Machine-learning estimates, not calculations

At the estimated r2SCAN+rVV10 level, Sr(001) on AlN(11−20) (remark: this method failed its lab check) shows an interface separation energy of 1.2 J/m2.
According to estimated r2SCAN+rVV10, CuS(0001) with a Cu3Al(001) overlayer has a work of separation per unit area of 1.7 J/m2.
At the estimated r2SCAN+rVV10 level, YCuO2(11-20) with a Nb3Ge(111) overlayer (remark: this method failed a lab check: work of separation) shows a work of separation per unit area of 2.2 J/m2.
At the estimated r2SCAN+rVV10 level, Mg3Nb6O11(10-10) with a Li2PdO2(001) overlayer shows a work of separation per unit area of 1.4 J/m2.
At the estimated r2SCAN+rVV10 level, cubic C(100) with a Cr5B3(001) overlayer (remark: this method failed a lab check: work of separation) shows a work of separation per unit area of 7 J/m2.
According to estimated r2SCAN+rVV10, AlO2H(100) with a NbRu(110) overlayer (remark: this method failed a lab check: work of separation) has a work of separation per unit area of 1.2 J/m2.
At the estimated r2SCAN+rVV10 level, MoP2(111) with an Al(111) overlayer shows a work of separation per unit area of 2.1 J/m2.
According to estimated r2SCAN+rVV10, BaBiO3(111) with a cubic CdSe(110) overlayer has a work of separation per unit area of 0.8 J/m2.
According to estimated r2SCAN+rVV10, V3B2(100) with a Hf(10-11) overlayer has a work of separation per unit area of 4.9 J/m2.
At the estimated r2SCAN+rVV10 level, RbDyS2(10-14) with a Ru(0001) overlayer (remark: this method failed a lab check: work of separation) shows a work of separation per unit area of 1.7 J/m2.
According to estimated r2SCAN+rVV10, Pm-3m ScPd3(100) on Im-3m Na(110) has a work of separation per unit area of 1.7 J/m2.
According to estimated r2SCAN+rVV10, NdN(100) with a cubic ZnS(110) overlayer has a work of separation per unit area of 0.9 J/m2.
At the estimated r2SCAN+rVV10 level, Ca4Bi2O(001) with a LaPd3(100) overlayer (remark: this method failed a lab check: work of separation) shows a work of separation per unit area of 1.7 J/m2.
At the estimated r2SCAN+rVV10 level, C2/c BiVO4(11-1) on P63/mmc WSe2(0001) shows a work of separation per unit area of 0.3 J/m2.
According to estimated r2SCAN+rVV10, Ir(001) on Sr-ended SrSnO3(010) (orthorhombic perovskite structure) (remark: this method failed a lab check: a work of adhesion's change between two substrates) has an interface separation energy of 1.2 J/m2.
According to estimated r2SCAN+rVV10, TiSe(10-10) with a RuO2(110) overlayer has a work of separation per unit area of 1.8 J/m2.
At the estimated r2SCAN+rVV10 level, Fm-3m Cu(111) on Fd-3m Ge(111) (remark: this method failed a lab check: work of separation) shows a work of separation per unit area of 2.5 J/m2.
According to estimated r2SCAN+rVV10, Cc Cu2GeSe3(010) on F-43m LiZnP(110) has a work of separation per unit area of 1.4 J/m2.
At the estimated r2SCAN+rVV10 level, GaBO3(10-11) with a Cu3Al(100) overlayer (remark: this method failed a lab check: work of separation) shows a work of separation per unit area of 1.3 J/m2.
At the estimated r2SCAN+rVV10 level, Im-3m Nb(100) on Pm-3m SrTiO3(110) (remark: this method failed a lab check: work of separation) shows a work of separation per unit area of 2.4 J/m2.
At the estimated r2SCAN+rVV10 level, AuSn(0001) with a VTc(110) overlayer shows a work of separation per unit area of 3.2 J/m2.
According to estimated r2SCAN+rVV10, Pm-3m ErMg(100) on F-43m NiMnSb(111) has a work of separation per unit area of 2.7 J/m2.
At the estimated r2SCAN+rVV10 level, TaC(100) with an Ag(100) overlayer shows a work of separation per unit area of 1.7 J/m2.
At the estimated r2SCAN+rVV10 level, rhombohedral BaTiO3(11-20) with a NiS(11-20) overlayer (remark: this method failed a lab check: work of separation) shows a work of separation per unit area of 0.6 J/m2.
According to estimated r2SCAN+rVV10, Pnma LaGaO3(100) on Fm-3m K2SiF6(110) has a work of separation per unit area of 0.5 J/m2.
At the estimated r2SCAN+rVV10 level, Pbca PdS2(001) on Pnnm InS(100) shows a work of separation per unit area of 0.2 J/m2.
According to estimated r2SCAN+rVV10, I4/mcm Mo5Ge3(110) on Fm-3m Al(111) has a work of separation per unit area of 3.3 J/m2.
At the estimated r2SCAN+rVV10 level, NbTe4(100) with a Mo2N(001) overlayer shows a work of separation per unit area of 1.7 J/m2.
At the estimated r2SCAN+rVV10 level, AuI(001) with a LaZn5(11-21) overlayer (remark: this method failed a lab check: work of separation) shows a work of separation per unit area of 0.5 J/m2.
At the estimated r2SCAN+rVV10 level, cubic GaN(100) with a Nb5B6(010) overlayer (remark: this method failed a lab check: work of separation) shows a work of separation per unit area of 5.4 J/m2.
According to estimated r2SCAN+rVV10, Ta(100) with a Nb21S8(100) overlayer has a work of separation per unit area of 4.4 J/m2.
At the estimated r2SCAN+rVV10 level, ZrSi(001) with a NbO(110) overlayer shows a work of separation per unit area of 2.1 J/m2.